Estimates, from a fitted model

# ML-estimated thermal conductivity [W/mK]; ML-estimated formation enthalpy [eV/atom]
ordered MnSe0.5S0.5 (P6_3/mmc, no. 194) is 2.77, -0.94
In0.4B0.6P is 21.2, -0.22
Sb4 Si3 is 5.9, 0.06